Neural-network predictions for real and hypothetical materials:

| Crystal | Space group | Case | Theory | Formation energy [eV] |
|---|---|---|---|---|
| Sr<sub>2</sub>SbBr | #166 | neutral vacancy on the Br sublattice, at the Br-rich extreme | ML-DFT (r2SCAN) | 4.20 |